Y8Sc7SbO24 (P-1), Y self-interstitial, under the most favorable growth conditions for the defect / ML-r2SCAN with HSE06 band edges (remark: further charges may be stable) / ΔHf (EF = E_VBM + Eg/2): 5.87 eV
ordered CaMg0.5Zn4.5O6 (Pmn21) / ML-r2SCAN / hole effective mass mh*: 2.91 m₀